Predictions of a model fitted to DFT for possibly hypothetical materials.

ML-r²SCAN with hybrid band edges gives a-Si₀.₆Ti₀.₄O₂/GaN (remark: a learned potential made the glass; this method failed a lab check) a conduction band offset (Si₀.₆Ti₀.₄O₂ relative to GaN) of 1.83 eV. ML-HSE06 gives O₇SbY₃ in P-1 a high-frequency relative permittivity of 3.72. ML-r2SCAN predicts that Au₁₅Nb₈Ta₈Ti₅ in I4/mmm has a ħω_p of 3.51 eV. ML-r²SCAN+rVV10 with HSE06 band edges gives Cu₂SiSe₃(010) with a ZnO(11-20) overlayer a VBM of ZnO relative to Cu₂SiSe₃ of -1.99 eV.